Every entry in this file is a machine-learned estimate of what the listed functional would return, not a calculated or measured result. Some random noise has been added.

For an extra nickel atom between lattice sites placed at the Pd2As (relaxed from COD 9012381)-on-silicon(100) interface (remark: an idealized interface), the energy of segregation (dopant at the optimal interface site minus dopant in the semiconductor) at the surrogate DFT (r2SCAN) level of theory is -1.3 eV.
The best-site segregation energy for one carbon atom in an interstitial position located at the silicon(111)/PtIn2 boundary (remark: an idealized interface), according to surrogate DFT (r2SCAN), is -2.1 eV.
The entry for barium(110) on TaN-terminated ε-Fe2N-structured ditantalum nitride (10-11) with 2.8e14 oxygen atoms per square centimetre where the two meet (remark: this method has passed no lab check, and failed one on pairs that react) records the surrogate r²SCAN+rVV10 relaxed film-substrate work of separation as about 1.74 J m-2.
Density functional theory with surrogate DFT (r2SCAN) puts the impurity-modified work of separation for the chromium(110)/rhombohedral oxyfluoride-structured yttrium oxyfluoride (0001) junction incorporating silicon at 0.69 monolayer coverage (remark: not checked against measurements) at 0.4 J m-2.
Using surrogate hybrid DFT (HSE06), we find that the binding energy (positive if they attract) (between neutral defects) for a nitrogen monovacancy neighboring substitutional selenium on the nitrogen site (VN–SeN) in β-silicon nitride is about 2.2 eV.
Applied to substitutional selenium on the Ge site at the buried interface of platinum digermanide-covered germanium(100) (remark: an idealized interface), surrogate DFT (r2SCAN) gives the interface segregation energy as about -2.1 eV.
Note that the surrogate DFT (r2SCAN) relaxed work of separation (cost per unit area of detaching the film, with the impurity on the more favourable face) for the interface between indium(101) and V-terminated aluminium diboride-structured vanadium diboride (0001) containing oxygen at a dose of 7.2e14 cm^-2 (remark: not checked against measurements) is 0.8 J m-2.
This section concerns a tin–scandium defect pair (Sn_B–Scᵢ) in zincblende boron arsenide, whose binding energy (positive if they attract) (between neutral defects) in surrogate hybrid DFT (HSE06) is -0.2 eV.
When Ga on Ge's site next to interstitial Nb in zinc-blende SiGe (F-43m, an ordered alloy) is treated with surrogate hybrid DFT (HSE06), the binding energy Eb for neutral defects (> 0 is attractive) is about 1.53 eV.
For FeSi-structured cobalt monosilicide (110) coated with gold(111), with 1.2e15 oxygen atoms per square centimetre at the boundary (remark: not checked against measurements), the surrogate DFT (r2SCAN) relaxed work of adhesion is 0.11 J m-2.
For a Li–Zn defect pair (Liᵢ–Znᵢ) in α-SnO, surrogate hybrid DFT (HSE06) gives the binding energy (positive = bound) for neutral pair from neutral constituents as 1.03 eV.
Using surrogate DFT (r2SCAN), we find that the best-site segregation energy for tellurium on the Si sublattice at the plane of contact between ytterbium and silicon(110) (remark: an idealized interface) is -2.5 eV.
The value we adopt for the surrogate DFT (r2SCAN) relaxed work of separation (impurity left on the energetically preferred surface) of copper(001) on aluminium diboride-structured scandium diboride (10-11) with an amount of hydrogen equivalent to 0.77 ML trapped beneath the film (remark: not checked against measurements) is 1.1 J m-2.
Surrogate DFT (r2SCAN) | the Nb3In (relaxed from COD 1538629)/silicon(111) heterointerface hosting one bismuth atom in place of a host Si atom (remark: an idealized interface) | interfacial segregation energy (energy at the preferred interface site, taking the semiconductor interior as zero) | about -0.8 eV
In the case of Na on Si's site next to interstitial Ag in zinc-blende SiGe (F-43m, an ordered alloy), the pairing energy (neutral pair from neutral constituents, positive means attraction) from surrogate hybrid DFT (HSE06) is 3.2 eV.
We report the surrogate DFT (r2SCAN) segregation energy (negative when the best interface site is more stable than a site inside the semiconductor) for boron at a site normally held by Si at the interface of manganese monosilicide on SiGe(100) (remark: an idealized interface) as -0.7 eV.
We consider an interstitial nitrogen atom at the a-Sc0.9Hf0.1O1.55/silicon(100) interface (remark: an idealized interface; a learned potential made the glass), for which the surrogate DFT (r2SCAN) interfacial segregation energy is -1.1 eV.
In the surrogate DFT (r2SCAN) description of phosphorus occupying one Ge site at the interface of germanium(100) with an overlayer of LaZn5 (remark: an idealized interface), the best-site segregation energy (interface minus semiconductor interior) is -1.8 eV.
